Estimates, from a fitted model

For each compound: ML-estimated Debye characteristic temperature [K]; ML-estimated highest phonon frequency [cm⁻¹]
V2GaO4: 548 706
As2LaNi: 298 222
NiS0.85O0.15: 373 438
PrMnRh4 (space group No. 216): 265 269
Mn2.66Rh5Si1.2Sb0.8: 326 333
LaSe2Gd3: 202 162
SrBi2: 148 118
Cs2Fe3S4 (space group No. 194): 212 408